Machine-learning estimates, not calculations

| Compound | Space group | Case | Theory | Result |
|---|---|---|---|---|
| ceria (CeO2) | - | As_O-F_i pair | surrogate HSE06 | binding energy (positive if they attract) (As_O(+7) + F_i(-1) → As_O–F_i(+6)) 1.59 eV |
| zinc-blende GaAs | F-43m | C occupying one Ga site with one K atom in place of a host Ga atom as its nearest neighbour | ML-estimated HSE06 | binding energy (attraction positive) for C_Ga(+1) + K_Ga(-2) → C_Ga–K_Ga(-1) 1.3 eV |
| zinc-blende ZnTe | - | substitutional C on the Te sublattice next to a H atom at an interstitial site | ML-HSE06 | binding energy of the pair in charge state -3 -0.08 eV |
| Si2N2O | Cmc21 | Ga at a Si site beside Be on the Si site | ML-HSE06 | binding energy of the +1 complex 0.83 eV |
| cubic ZnS | - | first-neighbour pair formed by Cl on the S sublattice and Sc at a site normally held by Zn | ML-HSE06 | neutral-state association energy 1.14 eV |
| monoclinic HfO2 | P21/c | Ta_Hf substitutional defect paired with Be on the Hf sublattice at nearest-neighbour distance | surrogate HSE06 | binding energy for all-neutral constituents 3.62 eV |
| wurtzite AlN | - | Si occupying one Al site paired with Cl substituting for N at nearest-neighbour distance | surrogate HSE06 | association energy for Cl_N(0) + Si_Al(+1) + e⁻ → Cl_N–Si_Al(0) 1.54 eV |
| sapphire (Al2O3) | - | 1NN complex of one O atom in an interstitial position with a single P atom replacing O | ML-estimated HSE06 | binding energy (positive if they attract) (between neutral defects) 1.89 eV |
| crystalline InGaZnO4, with Ga and Zn ordered in rows | - | Be_In-P_In pair | ML-predicted HSE06 | binding energy, neutral complex from neutral partners 2.83 eV |
| rutile SnO2 | - | C_O-P_Sn pair | surrogate HSE06 | binding energy with the Fermi level at mid-gap 0.99 eV |
| bixbyite In2O3 | - | Li_In substitutional defect with the H interstitial as its nearest neighbour | ML-HSE06 | binding energy (Fermi level at the conduction band's bottom) 1.56 eV |
| bixbyite Sc2O3 | - | Ca on Sc's site next to Ge on Sc's site | surrogate HSE06 | neutral binding energy 4.48 eV |
| argutite (GeO2) | - | complex of substitutional S on the O sublattice and interstitial Ni | surrogate HSE06 | binding energy with the Fermi level at mid-gap 0.34 eV |
| 2H-WSe2 | P63/mmc | In_W-Re_W complex | ML-predicted HSE06 | pair binding energy (In_W(-2) + Re_W(+1) → In_W–Re_W(-1)) 0.83 eV |
| zircon-type HfSiO4 | - | P on the Hf sublattice as a nearest neighbour of the Be-on-Hf substitution | ML-estimated HSE06 | binding energy (positive if they attract) (Be_Hf(-1) + P_Hf(+1) → Be_Hf–P_Hf(0)) 0.89 eV |
| ZB InP | - | single Zr atom replacing In directly beside Si on the In sublattice | surrogate HSE06 | reaction energy gain for Si_In(+1) + Zr_In(+1) → Si_In–Zr_In(+2) -0.28 eV |